Estimates, from a fitted model

# ML-estimated stiffness coefficient C11 [gigapascals]; ML-estimated thermal conductivity [W/m·K]; ML-estimated Debye characteristic temperature [kelvins]; ML-estimated bulk modulus [gigapascals]
Lu3B2N5: 274, 6.1, 380, 160
SrH2O2 (P-3m1): 87, 8, 335, 31
Y0.72Sr0.28 (P63/mmc): 45.5, 3.5, 193, 27
CoNiSb: 210, 23, 322, 140
PrRh4Sb12: 170, 3.0, 255, 100
Si3Ir5: 417, 16, 309, 280
TiP0.6B1.37: 437, 35, 889, 200
YAgS2 (I-42d): 100, 1.1, 251, 63
K2Rb2WCl8: 22.8, 0.72, 157, 14
Al0.8W0.792Rh6.32Mo0.088: 405, 30, 425, 260
lithium chlorate (LiClO3): 52, 1.7, 352, 27
LiN0.893O0.047: 92, 7.2, 576, 42
Al0.9088Be0.142Cu2.8312Pt0.118: 175, 57, 352, 140
Mn2.43Fe0.3995Sc0.0705Ca0.12Al1.98Si3O12 (Ia-3d): 309, 4.5, 731, 180
CrFeCo: 247, 26, 461, 180
Sn0.927Ge0.103Te: 95, 1.7, 193, 37
potassium hexabromopalladate(IV) (K2PdBr6) (Fm-3m): 22.2, 0.77, 143, 16
InGa3As4: 105, 10, 308, 69
Dy0.8Ho0.2: 72, 9, 176, 40
CeFe4Si12: 288, 7.5, 657, 150
Sc2Ti2O7: 361, 3.2, 656, 200
Mn3Ga2(GeO4)3: 266, 3.9, 539, 170
AlFeNi4: 225, 35, 449, 170
Ta0.74V0.26: 258, 26, 253, 190